compound & space group & system & method & remark & result \\
\hline
VSc$_2$B$_5$C & P6/mmm & - & ML-r2SCAN & - & average phonon frequency ⟨ω⟩ 532 cm⁻¹ \\
Ba3ZnAl & Cmcm & - & ML-r2SCAN & - & K/μ 1.46 \\
Y4VCo4B10C2 & Cm & - & ML-r2SCAN & - & mean atomic volume 10.6 Å³ per atom \\
NbGaSr$_2$O$_6$ & P2$_1$/c & - & ML-HSE06 & - & refractive index (RI) 2.05 \\
Ga (111) (Cmce) on InNbO$_4$ (110) (P2/c), fit 2 & - & - & ML-r2SCAN+rVV10 with HSE06 band edges & this method failed a lab check & p-SBH 3.84 eV \\
GaAs$_{0.5}$P$_{0.5}$/AlP heterostructure, strained to GaAs$_{0.5625}$Sb$_{0.4375}$ (110) & - & - & ML-HSE06 + spin-orbit coupling & - & estimated band gap of AlP 1.73 eV \\
Al2AsS4 & P4/nnc & (112) surface, from the bulk band edges & ML-r2SCAN+rVV10 & - & electron affinity 3.78 eV \\
BaMg$_3$S$_4$ & P$\bar{4}$3m & Ba-on-Mg antisite, in the growth that favours it most & ML-r2SCAN with HSE06 band edges & further charges may be stable & formation energy at the VBM for charge state -1 5.49 eV \\